A fitted model's guesses for possibly hypothetical materials:

- Bi1 Na2 Sb1 Se4 in I-4m2: ML-r2SCAN+rVV10 shifted to the HSE06 gap ordinary refractive index at 589 nm 3.70